Surrogate-model predictions

We ran ML-r²SCAN+rVV10 on Pmn21 Cu2CdSiS4(110) on Pmn21 Cu2MgSiSe4(110) and found that its work of separation is 0.88 J m⁻².